V₂O(SO₄)₂ (P4₁2₁2, No. 92) | ML-DFT-r2SCAN | highest piezoelectric harvester figure of merit: 0.56 GPa
Sc₃MgAlTe₇ (Pm, No. 6) | ML-DFT-r2SCAN | highest piezoelectric harvester figure of merit: 0.37 GPa